SrMgAsF (P4/nmm) / ML-r²SCAN / density of states effective mass of holes 3.66 m_0
Ag2InSbS4 (Pmn21) / ML-r²SCAN / density of states effective mass of holes 1.71 m_0
KTm(SeO4)2 (P21/c) / ML-r²SCAN / density of states effective mass of holes 9.6 m_0
Zr2TiIr3Bi3 (Cm) / ML-r²SCAN / density of states effective mass of holes 1.84 m_0
Be2Zn2In3Rh3Se13 (P1) / ML-r2SCAN+rVV10 / density of states effective mass of holes 2.39 m_0
BaSrPbSi3O9 (P-1) / ML-r²SCAN / density of states effective mass of holes 10.3 m_0
BaNdHf4Cu3O13 (Pmm2) / ML-r²SCAN / density of states effective mass of holes 6.7 m_0
Fr5PaS5 (C2/m) / ML-r2SCAN+rVV10 / density of states effective mass of holes 4.4 m_0
Cs2Cu2TiS4 (C222) / ML-r2SCAN+rVV10 / density of states effective mass of holes 3.50 m_0
TlSc3S5 (C2/m) / ML-r2SCAN+rVV10 / density of states effective mass of holes 1.24 m_0
Bi3V3O11 (Pn-3) / ML-HSE06 / density of states effective mass of holes 5.2 m_0
La8InCu7GeSe18 (P-1) / ML-r2SCAN+rVV10 / density of states effective mass of holes 2.12 m_0
BaSrNdSbO6 (F-43m) / ML-r²SCAN / density of states effective mass of holes 7.6 m_0
LaMnInS3 (P21/m) / ML-r2SCAN+rVV10 / density of states effective mass of holes 2.82 m_0
ordered CaTe0.2Se0.8 (C2/m) / ML-r2SCAN+rVV10 / density of states effective mass of holes 0.97 m_0
Sr3O(CO4) (I4/mcm) / ML-r²SCAN / density of states effective mass of holes 4.9 m_0